Approximate values from a learned model for possibly hypothetical materials

Ga0.9375Al0.0625N–Zn0.625Mg0.375O heterointerface grown on GaN(0001) by ML-HSE06 + spin-orbit coupling (remark: this method failed a lab check) => VBM of Al0.0625Ga0.9375N relative to Mg0.375Zn0.625O 0.21 eV
amorphous ZnO–In2O3–SnO2 (67.9 mol% ZnO, 25.8 mol% In2O3, 6.3 mol% SnO2) by ML-r2SCAN+rVV10 (remark: a learned potential made the glass) => E-modulus 102 GPa
RbAsF4 (P2_1), F–As antisite pair, charge: 0 by ML-r2SCAN => swap energy ΔE_swap for two nearby atoms 2.79 eV
CaScMgGe (F-43m) by ML-r2SCAN => rigidity modulus 28.6 GPa
Eu(OH)Br (P6_3mc) by ML-r2SCAN => conduction-band effective mass 0.39 mₑ
amorphous Y0.45La0.28Si0.27O1.014N0.414 by ML-r2SCAN (remark: a learned potential made the glass) => E_form -2.90 eV atom⁻¹
MoS2(0001) (P6_3/mmc) on SrO(100) (Fm-3m) by ML-r2SCAN+rVV10 (remark: this method failed a lab check) => work of separation W_sep 0.42 J m-2
Sc2TaInF12 (R3m) by ML-r2SCAN and HSE06 => static k value 12.1
Ga3Mo3SnGe (11-23) surface (R3) by ML-r2SCAN => surface formation energy 1.56 J m-2
Sr8Ca7CrO16 (P-1) by ML-r2SCAN and HSE06 => static k value 17.2
crystalline AgTi on amorphous Al2O3 with 7 O/nm² between them by ML-r2SCAN (remark: a learned potential made the glass) => unrelaxed W_sep 2.85 J m-2
Ca2LaAgO6 (Immm) by ML-r2SCAN+rVV10 => estimated energy band gap 1.24 eV
Pnma IrSi(101) on P213 CoSi(110) by ML-r2SCAN+rVV10 (remark: this method failed a lab check) => work of separation W_sep 3.31 J m-2
Cd2MnO3 (P-3m1) by ML-HSE06+D3 => estimated energy band gap 0.94 eV
a-HfO2 covered by Hf3Re by ML-r2SCAN (remark: a learned potential made the glass; this method failed a lab check) => Φ_m,eff 3.47 eV
cuspidine-type Pr4Ga2O9 by ML-r2SCAN => enthalpy of formation -3.16 eV atom⁻¹